Properties predicted by machine learning for real and hypothetical materials (not calculations).

compound  space group  case  method  remark  result
BiNbO4 (bismuth niobate)  Pnna, No. 52  -  ML-DFT-r2SCAN  -  electron effective mass m* 1.48 mₑ
Mg2P4SiSn  I-4, No. 82  substitutional Pr impurity at the Mg site (Pr_Mg)  ML-r2SCAN with HSE06 band edges  further charges may be stable; 4f levels left out  acceptor level (0/-1) above E_v 2.20 eV